Learned estimates of DFT results for possibly hypothetical materials

[ML-DD-RSH-CAM] Mg2AlVO6 (R3), interstitial Al (remark: further charges may be stable): transition level above valence band (+1/0) = 3.30 eV
[ML-r²SCAN+rVV10] Mg₁₆TeSe₈S₇ (I4̄2m): electron effective mass = 0.259 m_e
[ML-r2SCAN] amorphous Ga56B25Mo19 (remark: a learned potential made the glass): density = 6.86 g/cm³
[ML-r²SCAN+rVV10] Te-Ga-Ge glass (23 at.% Ga and 16 at.% Ge, balance Te) (remark: a learned potential made the glass): formation energy = -0.13 eV/atom
[ML-PBEsol] HfZr₄C₅ (I4/mmm): bulk modulus = 239 GPa
[ML-r2SCAN] La₂B₄O₉ (P1̄): hole mass = 7.4 m_e
[ML-r²SCAN+rVV10 with HSE06 band edges] Co(0001) in contact with scheelite-structured CaMoO₄(001): electron barrier = 0.72 eV
[ML-DD-RSH-CAM] Sn₂P₄Se₃S₄ (R3̄m), S vacancy (VS) (remark: further charges may be stable): transition level above valence band (+1/0) = 0.22 eV
[ML-HSE06] K₂TaPtF₁₁ (C2/c): predicted band gap = 4.88 eV
[ML-r2SCAN] amorphous Sb83Al17 oxynitride with 35% N (remark: a learned potential made the glass): formation energy = -1.31 eV/atom
[ML-r2SCAN] Ti5CuPb3 (P63/mcm), neutral Pb vacancy, Pb-rich: formation energy = 2.79 eV
[ML-r2SCAN] gamma-manganese tetraphosphide, (0 1 0) surface, from the bulk band edges: ionization potential = 5.17 eV
[ML-r2SCAN] glassy Ta-Ti (28 at.% Ti, balance Ta) (remark: a learned potential made the glass): density = 13.25 g/cm³
[ML-r2SCAN] NbS–AlGaN₂(101̄0) interface: interface energy = 1.17 J/m²
[ML-r2SCAN] PtAl₆O₁₂ (Pnnm), (2 1 1) surface: ionization potential = 6.82 eV
[an ML model of the study of a defect (r²SCAN, against HSE06's band edges, with one trapped carrier's self-interaction removed)] Y₂BeO₄ (Pnma), Na interstitial (Naᵢ) (remark: further charges may be stable): defect's formation energy in mid-gap, under the growth that favours it = 0.22 eV